Machine-learning estimates, not calculations

{"formula": "NbIr₃ (110)/Ta₆S (100) interface", "xc": "estimated r2SCAN+rVV10", "interface separation energy [J/m²]": 5.4}
{"formula": "TiO (001)/Ta (111) interface", "xc": "estimated r2SCAN+rVV10", "interface separation energy [J/m²]": 3.2}
{"formula": "TaTe₄ (110)/Re (0001) interface", "xc": "estimated r2SCAN+rVV10", "interface separation energy [J/m²]": 1.7}
{"formula": "NdTe (100)/MnIr (101) interface", "xc": "estimated r2SCAN+rVV10", "interface separation energy [J/m²]": 2.3}